These calculated values have been blurred a little, so none is exact.

Going by approximate HSE06 + spin-orbit coupling, the segregation energy from the bulk for the aluminum impurity occupying silicon site 2 in plane 3, surrounded by 4 Si, at an amorphous Ti0.50Si0.50 contact on silicon (sample 1) should be -0.1 eV.
When the arsenic impurity occupying silicon site 2 in plane 4, surrounded by 4 Si, at an amorphous Co0.50Si0.50 contact on silicon (sample 2) is treated with approximate r2SCAN (Ansatz, on VASP's structure, cells: 2), the segregation energy from the bulk is about -0.76 eV.
Approximate HSE06 + spin-orbit coupling segregation energy from the bulk for the tin impurity occupying silicon site 1 in plane 2, surrounded by 4 Si, at an amorphous Mo0.33Si0.67 contact on silicon (sample 2): 0.23 eV.
The approximate HSE06 (VASP, unrelaxed) segregation energy from the bulk for B_Ge at the a-Ti0.50(Si,Ge)0.50/Si0.5Ge0.5 contact (plane 3, site 3, 2 Ge + 2 Si neighbours, sample 1) is -0.2 eV.
Method: approximate r2SCAN (VASP, relaxed); property: segregation energy from the bulk; structure: Sb_Ge at the a-Ti0.50(Si,Ge)0.50/Si0.5Ge0.5 contact (plane 5, site 3, 2 Ge + 2 Si neighbours, sample 22); value: about -0.22 eV.
